All values below are estimates from a machine-learned model of what the named method would give, not calculations or measurements. Some random noise has been added.

The ML-HSE06 hybrid DFT number for the complex binding energy for neutral pair from neutral constituents (positive = bound) of a complex of a W interstitial and a Se atom occupying a Si lattice site (W_i–Se_Si) in zinc-blende SiGe (ordered alloy) is about 0.7 eV.
Result for a monovacancy with two Sb and two Sn substituted in its first shell in diamond-cubic Ge (remark: all defects neutral), ML-HSE06 hybrid DFT level, total binding energy: 4.4 eV.
Q: What is the ML-HSE06 hybrid DFT binding energy (positive if they attract) (between neutral defects) for a substitutional Na dopant adjacent to Ag at an interstitial site in diamond-cubic Ge? A: 3.23 eV.
The interstitial-to-cluster binding energy for diamond-cubic Ge (Fd-3m) containing interstitial Co attached to a vacancy whose nearest neighbours include three C (remark: all defects neutral), according to ML-HSE06 hybrid DFT, is 2.59 eV.
